Estimates, from a fitted model

# ML-estimated bulk modulus [GPa]
Ni3RhC: 222
TaTi3Pd8 (P63/mmc): 188
Tl0.2Li0.8: 21.5
Pd2W3N: 346
Eu0.97Ca0.03 (Im-3m, No. 229): 11.7
SrYbH9: 31.4
B0.67C0.08N0.92: 65
ErSiYb: 64
ZnSb2Si: 59
SiPPt5: 227
LiBiAs4O8: 43.1
Ho2ErSb2P: 74
CeMnO3: 138
La0.1207V0.027Zn0.49Fe0.3622O: 140
ordered Sr0.5Ca0.5O: 101
Ga4SiC4: 155
Pt0.54Hg0.46: 157
CN3: 12.5
Mg0.975Al0.0765Eu0.0255Si0.922O2.974: 154
Sb2OI: 32.5
ZnSi: 78
LaMn4Ga12: 94
Zn0.74Fe0.18Sr0.04Mg0.04Al1.99O4: 211
K0.9Rb0.1H: 14.3